1. NdLuSc2O6 in Pmn2_1: ML-r2SCAN shifted to the HSE06 gap double refraction for 589 nm light 0.045